Rough figures, taken from calculations and perturbed at random

approximate HSE06 gives the F_i defect as a nearest neighbour of B occupying one Si site in 4H-SiC in P63mc (remark: B_Si–F_i can rearrange into a lower defect) a binding energy of the neutral pair of 3.69 eV. approximate HSE06 gives substitutional Ti on the Hf site with a single Mg atom replacing Hf as its nearest neighbour in polar orthorhombic HfO2 (remark: the host may rearrange around Mg_Hf–Ti_Hf(+1); a lower state of Mg_Hf–Ti_Hf(+1) may be missing; the host may rearrange around Mg_Hf–Ti_Hf(0)) a +1/0 level, VBM-referenced of 0.09 eV. approximate HSE06 gives Sn on the Ga site paired with Ti replacing a Ga atom in β-Ga2O3 a binding energy (positive if they attract) (Sn_Ga(+1) + Ti_Ga(+1) → Sn_Ga–Ti_Ga(+2)) of -0.38 eV. approximate HSE06 predicts that an extra, interstitial hydrogen atom paired with a hydrogen atom at an interstitial site in wurtzite AlN has a binding energy of the neutral pair of 3.16 eV.